monoclinic ThBa2Li2Se5 (space group C2/m) by ML-r2SCAN+rVV10 → hole effective mass 1.2 m_0
tetragonal GaNb8Zr3Na25O40 (space group P43) by ML-r2SCAN, averaged at 300 K → average effective mass of holes 12 m_0
C22H34N2Ni2O20 (space group Cc) by ML-r2SCAN+rVV10 → hole effective mass 9 m_0
cubic ScBiSr2O6 (space group Fm-3m) by ML-r2SCAN → hole effective mass 1.9 m_0
monoclinic ScFeCaO4 (space group P21/c) by ML-r2SCAN+U → hole effective mass 2.6 m_0
Cs3Fe7Mo10O42 (space group P-3m1) by ML-r2SCAN+U → hole effective mass 11 m_0
CuIn2AsTe2 (space group I-4m2) by ML-r2SCAN+rVV10, without spin-orbit coupling, averaged at 300 K, over all directions → average effective mass of holes 0.5 m_0
monoclinic W3FeRb2O11 (space group C2/c) by ML-r2SCAN+U → hole effective mass 21 m_0